Values estimated by a neural network for real and hypothetical materials (not simulated directly):

- calcium gallium hydride (CaGaH5) (Pnma, No. 62): ML-r2SCAN valence-band hole effective mass 1.00 m₀
- Sn3GeS4 (Cm), Sn migration by the vacancy mechanism, charge: 2, path: the easiest: ML-HSE06 on a learned potential's paths E_mig 0.78 eV
- neodymium yttrium indium oxide (NdY2InO6) (P2/m, No. 10): ML-r²SCAN+rVV10 (remark: 4f levels left out) predicted band gap 3.66 eV
- ZnZrSb2O6 (P1): ML-r2SCAN ε(0) 20.9
- barium copper aluminum phosphide (BaCuAlP2) (Cmme, No. 67), (1 1 2) face: ML-r2SCAN surface formation energy 0.64 J/m^2
- La-Zr-Pd compound La2ZrPd9 (R-3m, No. 166): ML-r2SCAN formation energy from the elements -0.70 eV atom⁻¹
- strontium dysprosium copper oxide (Sr2DyCu3O7) (Pmmm, No. 47), migration of the oxygen vacancy, path: the easiest: ML-r²SCAN on a learned potential's paths E_mig 0.62 eV
- AlAs0.25P0.75/In0.1875Ga0.8125As on GaAs(001): ML-HSE06 + spin-orbit coupling (remark: this method failed a lab check) conduction-band offset (In0.1875Ga0.8125As minus AlAs0.25P0.75) 0.05 eV
- PdPb on amorphous HfO2: ML-r2SCAN (remark: a learned potential made the glass) work per unit area to separate the interface without relaxation 0.20 J/m^2
- fcc elemental gallium, dilute limit of Bi doping: ML-r2SCAN dissolution energy from the elemental solute 1.20 eV
- Sr8O7(O2) (P6/mcc): ML-HSE06 predicted band gap 4.42 eV
- P41212 Ti5Si4(001) on R-3m RbLaS2(0001): ML-r²SCAN+rVV10 with HSE06 band edges (remark: this method failed a lab check) φ_Bn 1.48 eV
- film of tetragonal TaO2(110) on orthorhombic AgCu2PS4(010): ML-r²SCAN+rVV10 (remark: this method failed a lab check) work of separation 0.80 J/m^2
- Zn-Cu-Ag compound Zn5Cu4Ag (P4/mmm, No. 123): ML-r2SCAN plasma frequency 8.87 eV
- tungsten gallium silicide (W4Ga3Si) (P4/mmm, No. 123), (1 0 4) face: ML-RPBE RPBE adsorption energy of CO -1.75 eV
- C12H32In2Si4 (P-1, No. 2): ML-r²SCAN+rVV10 valence-band hole effective mass 5.9 m₀
- InTi3Si3O12N (R3): ML-r2SCAN formation energy from the elements -2.82 eV atom⁻¹
- glassy niobium silicon boron oxide (Nb0.4Si0.32B0.28O2.06): ML-r²SCAN+rVV10 (remark: a learned potential made the glass) E_form -2.78 eV atom⁻¹
- hexagonal PbI2(0001) [4H polytype]/orthorhombic PbCl2(001) junction: ML-r²SCAN+rVV10 with HSE06 band edges valence-band offset (PbI2 minus PbCl2) 0.73 eV
- La-Pt-Sn compound LaPtSn3 (Pm-3n, No. 223), La/Sn site exchange, charge: 0: ML-r2SCAN E_f (close antisite pair) 1.32 eV
- K2CdGeSe2S2 (Fmm2, No. 42), (1 1 2) face: ML-r²SCAN+rVV10 ionisation energy 5.06 eV
- calcium lanthanum manganese oxide (CaLaMn2O6) (R3m, No. 160): ML-r²SCAN+U plasma frequency 3.16 eV
- strontium iridium hydride (Sr3Ir2H12) (P-3m1, No. 164), hydrogen vacancy (V(H)): ML-r²SCAN with HSE06 band edges (remark: further charges may be stable) trap level E_t − E_v (+/0) 3.07 eV
- cobalt platinum oxide (Co2Pt3O8) (C2/m, No. 12): ML-r²SCAN+U and HSE06 ε(0) 9.5